Crystal	Space group	Theory	Remark	Estimated bandgap [eV]
AgLaSe3Sr	C2/m, No. 12	ML-r²SCAN+rVV10	-	1.08
BiHP4O12	P-1	ML-r²SCAN+rVV10	-	5.55
Br4OPaTl	C2/m, No. 12	ML-r²SCAN+rVV10	-	2.09
CeCs4F9Ni	Fm-3m, No. 225	ML-r²SCAN+U	-	1.80
AuNb6Ta	Pm-3, No. 200	ML-r²SCAN	-	0.00
Sr6Er2Ga4O15	Pm	ML-r²SCAN	4f levels left out	3.73
Sc2MnPdO6	P21/c	ML-r²SCAN	-	0.88
Hf2Ni3Ti	Pmmn, No. 59	ML-r²SCAN	-	0.00
PbBi2S4	P-6	ML-r²SCAN+rVV10	-	1.26
Ag2Mg3BeAl2Te8	P1	ML-r²SCAN+rVV10	-	2.38
Bi3Li4Na2O9	P-62m, No. 189	ML-r²SCAN+U+rVV10	-	0.00
Au3Cl6Sc	Pccm, No. 49	ML-r²SCAN+rVV10	-	1.93
GeLu4Si3V4	P4_332, No. 212	ML-r²SCAN	-	0.00
LiGdHgF6	P-31c	ML-r²SCAN	-	3.76
CoIr2SeS3	Cc	ML-r²SCAN+rVV10	-	0.30
OTiW14	Cmmm	ML-r²SCAN	-	0.00
Cu3TaTe4	I-42m, No. 121	ML-r²SCAN+rVV10	-	0.81
Hf3Mn	Cmce	ML-r²SCAN	-	0.00
Mg8Zn7Cd16CuSeS32	R3m	ML-r²SCAN+rVV10	-	0.03
Ag2P4Sr3Zn2	P-3m1, No. 164	ML-r²SCAN	-	0.09
Ba4Ga8GeH6O15	P-1	ML-r²SCAN	-	4.05
Sc2Nb10N9	P321	ML-rev-vdW-DF2	-	0.00
Cd3Cl6Hg2I6In2Pa	P-1, No. 2	ML-r²SCAN+rVV10	-	0.99
C18H14F2N2Si	P-1, No. 2	ML-r²SCAN+rVV10	-	2.05